## amorphous Ge51Si28Ta21 oxide
ML-r2SCAN+rVV10 results
remark: a learned potential made the glass
density: 4.12 g/cm³

## monoclinic MnSb₂F₈ in C2/m
ML-r2SCAN+U results
formation energy: -2.59 eV per atom

## VN(100)–1L GaSe interface
ML-r2SCAN+rVV10 with HSE06 band edges results
remark: this method failed a lab check
electron barrier: 0.54 eV

## cubic SrTl(110)/cubic TiNiSn(110)
ML-r2SCAN+rVV10 with HSE06 band edges results
remark: this method failed a lab check
electron barrier: 0.10 eV